Ca3Cu3Zn in C2/m, No. 12; ML-r²SCAN; reflectance at a wavelength of 650 nm: 70 %